formula; space group; system; theory; remark; defect formation energy at mid-gap [eV]
Cs2BeSiS4; P21/c; Si-on-Be antisite (SiBe), at the defect's most favorable μ limit; ML-r²SCAN with HSE06 band edges; further charges may be stable; 1.52
YAgTeS; P21/c; S-on-Te antisite (STe), at the defect's most favorable μ limit; ML-r²SCAN with HSE06 band edges; further charges may be stable; 0.36
BaP3; C2/m; H in an interstitial position (H_i), at the defect's most favorable μ limit; ML-r²SCAN+rVV10 with HSE06 band edges; further charges may be stable; 1.06
β-calcium tetraborate; -; Br dopant on an O site (BrO), at the defect's most favorable μ limit; ML-r²SCAN with HSE06 band edges; further charges may be stable; 4.52